Estimates, from a fitted model

# ML-estimated band gap [eV]; ML-estimated Debye temperature Θ_D [kelvins]
B₀.₉₈In₀.₀₂P: 2.12 905
Li₂Al₂SiSe₆: 3.62 256
NaEuS₂O₈: 2.94 362
CaNb2As2O11: 3.38 443
Be₃K₁₄O₁₀ (beryllium potassium oxide): 3.35 314
CuSbPbS₀.₈Se₂.₂: 0.95 181
Cd₆PS₅Br: 2.10 204
Na₁.₈Rb₀.₂P₂H₂O₇: 6.81 399